Ag4Ir5Zn (P4/mmm) | ML-r2SCAN meta-GGA | interband ε2 at 1 eV: 44.1